| Crystal | Symmetry | System | Functional | Remark | Result |
|---|---|---|---|---|---|
| Y2AuGa2 | #12 | - | ML-r2SCAN | - | reflectance (650 nm) 53.2 % |
| Ir2GaB2 | #65 | neutral missing iridium atom (VIr), Ir-rich | ML-r2SCAN | - | change of net moment 0.00 μB |
| BiPS4 | P-1 | N on S's site, in the growth that favours it most | ML-r²SCAN+rVV10 with HSE06 band edges | further charges may be stable | formation energy with Fermi level at valence band top (charge +1) 1.96 eV |
| Au2SiS3 | #9 | 300 K | ML-r²SCAN+rVV10 | - | frequency below which heat is carried (50%) 25.1 cm-1 |